# Surrogate-model predictions for known or invented materials

Crystal  Space group  Theory  Remark  Minimum lattice thermal conductivity [W m-1 K-1]
Bi1 P2 Sr4  I-42d  ML-r2SCAN+rVV10  probably metallic, and in good metals electrons carry most of the heat  0.43
Ca4 Pd3  I-43d  ML-DFT (r2SCAN)  probably metallic, and in good metals electrons carry most of the heat  0.53
Ba6 In1 Pd1 Se2  R3  ML-DFT (r2SCAN)  probably metallic, and in good metals electrons carry most of the heat  0.24
Al1 In1 Pd2 Sr9  P3m1  ML-DFT (r2SCAN)  probably metallic, and in good metals electrons carry most of the heat  0.29